Estimates, from a fitted model

Columns: ML-estimated band gap [electron-volts]; ML-estimated enthalpy of formation ΔH_f [eV atom⁻¹]; ML-estimated melting point [K]
Na2Sr4N4O11: 3.48, -1.62, 930
Nd4Si3S12: 3.01, -1.70, 1484
strontium holmium telluride (SrHo2Te4): 1.52, -1.68, 1712
barium strontium sulfide (Ba0.5Sr0.5S): 3.96, -2.41, 2218
GaSnSbSe: 0.52, -0.34, 872
cesium indium silver selenide (Cs2In3AgSe6): 1.79, -0.87, 1068
PrFO (space group P4/nmm): 5.55, -4.15, 2280
nickel platinum oxide (Ni0.2Pt0.8O): 1.09, -0.62, 1632